1. CuAu(101)/KCl(001): ML-r2SCAN+rVV10 (remark: this method failed a lab check) W_sep 0.40 J m-2
2. Hf(0001)/PbO(001): ML-r2SCAN+rVV10 (remark: this method failed a lab check) W_sep 1.05 J m-2
3. Co(0001)/Mo-terminated MoC(0001): ML-r2SCAN+rVV10 (remark: this method failed a lab check) W_sep 4.88 J m-2
4. Co(0001)/N-terminated MoN(11−20): ML-r2SCAN+rVV10 (remark: this method failed a lab check) W_sep 2.40 J m-2
5. Na(110)/MoO2(100): ML-r2SCAN+rVV10 (remark: this method failed a lab check) W_sep 1.42 J m-2
6. Ca(111)/corundum-structured Al2O3(0001): ML-r2SCAN+rVV10 (remark: this method failed a lab check) W_sep 1.61 J m-2
7. Ir(001)/MoSi2(110): ML-r2SCAN+rVV10 (remark: this method failed a lab check) W_sep 5.47 J m-2
8. Ce(111)/LaInO3(010): ML-r2SCAN+rVV10 (remark: this method failed a lab check) W_sep 3.65 J m-2
9. Na(110)/MoB2(01−12): ML-r2SCAN+rVV10 (remark: this method failed a lab check) W_sep 1.61 J m-2
10. K(110)/Sc2Si2O7(111): ML-r2SCAN+rVV10 (remark: this method failed a lab check) W_sep 0.50 J m-2
11. CuPd(110)/BaO-terminated BaZrO3(001): ML-r2SCAN+rVV10 (remark: this method failed a lab check) W_sep 0.99 J m-2
12. TiAl(101)/Pt2Si(112): ML-r2SCAN+rVV10 (remark: this method failed a lab check) W_sep 3.74 J m-2
13. Li(110)/Ta-terminated Ta2B(001): ML-r2SCAN+rVV10 (remark: this method failed a lab check) W_sep 2.16 J m-2
14. AgMg(110) on Sr-ended SrHfO3(101) (orthorhombic perovskite structure): ML-r2SCAN+rVV10 (remark: this method failed a lab check) W_sep 0.95 J m-2
15. Ta(110)/NaF(110): ML-r2SCAN+rVV10 (remark: this method failed a lab check) W_sep 0.91 J m-2
16. Pt3Sn(111)/LaInO3(100): ML-r2SCAN+rVV10 (remark: this method failed a lab check) W_sep 1.47 J m-2
17. Ir(001)/Si-terminated CoSi(111): ML-r2SCAN+rVV10 (remark: this method failed a lab check) W_sep 4.74 J m-2
18. Bi(0001)/MoB(110): ML-r2SCAN+rVV10 (remark: this method failed a lab check) W_sep 1.15 J m-2
19. Co(0001)/Mo-terminated Mo2B(001): ML-r2SCAN+rVV10 (remark: this method failed a lab check) W_sep 5.02 J m-2
20. In(101)/N-terminated Ta2N(11−21): ML-r2SCAN+rVV10 (remark: this method failed a lab check) W_sep 1.29 J m-2
21. Cu(111)/O-terminated PdCoO2(0001): ML-r2SCAN+rVV10 (remark: this method failed a lab check) W_sep 2.89 J m-2
22. TiN(001)/Nb2O5(110): ML-r2SCAN+rVV10 (remark: this method failed a lab check) W_sep 1.36 J m-2
23. Sb(0001)/MgCO3(10−14): ML-r2SCAN+rVV10 (remark: this method failed a lab check) W_sep 0.24 J m-2
24. Rh(111)/Pd2Si(0001): ML-r2SCAN+rVV10 (remark: this method failed a lab check) W_sep 3.73 J m-2